Estimates, from a fitted model

compound | ML-estimated thermal conductivity λ [W/(m K)]
Zn0.7Pb0.3F2: 1.63
SbBr5: 0.79
Ba3TeSrO7: 1.11
LaNbSe5S: 1.11